compound	functional	remark	ε$_{s}$
amorphous Hf82C18 oxynitride with 16% N	ML-r2SCAN meta-GGA	a learned potential made the glass	19
amorphous Ta47Zr30Hf23 oxide	ML-r2SCAN meta-GGA	a learned potential made the glass	20
amorphous Sb46Se37Te17	ML-r2SCAN meta-GGA	a learned potential made the glass	38
amorphous Si96Al4 oxynitride with 85% N	ML-r2SCAN meta-GGA	a learned potential made the glass	8
a-AlScZrO$_{x}$ (Al:Sc:Zr = 78:16:6)	ML-r2SCAN meta-GGA	a learned potential made the glass	11
amorphous Ta46Cr41Al13 oxide	ML-r2SCAN meta-GGA	a learned potential made the glass	14
amorphous Y76Ti24 oxide	ML-r2SCAN meta-GGA	a learned potential made the glass	20
a-ScAlO$_{x}$ (Sc:Al = 57:43)	ML-r2SCAN meta-GGA	a learned potential made the glass	15
amorphous silicon tungsten sodium oxynitride (Si$_{0.53}$W$_{0.4}$Na$_{0.07}$O$_{0.626}$N$_{1.113}$)	ML-r2SCAN meta-GGA	a learned potential made the glass	12
a-Ge–As–Te–Se (16 at.% Ge, 6 at.% As, 10 at.% Te and 68 at.% Se)	ML-r2SCAN meta-GGA	a learned potential made the glass	10
amorphous H32C31Ni28O9 at 2.384 g/cm³	ML-r2SCAN meta-GGA	a learned potential made the glass	11
amorphous Y71Zr13Si11Hf5 oxide	ML-r2SCAN meta-GGA	a learned potential made the glass	18
amorphous hafnium magnesium aluminum oxynitride (Hf$_{0.76}$Mg$_{0.15}$Al$_{0.09}$O$_{0.401}$N$_{0.936}$)	ML-r2SCAN meta-GGA	a learned potential made the glass	23
a-La$_{0.63}$Hf$_{0.37}$O$_{x}$	ML-r2SCAN meta-GGA	a learned potential made the glass	23
a-Ti$_{0.63}$Bi$_{0.27}$Sc$_{0.1}$O$_{x}$	ML-r2SCAN meta-GGA	a learned potential made the glass	31
amorphous Hf77La14Si9 oxide	ML-r2SCAN meta-GGA	a learned potential made the glass	18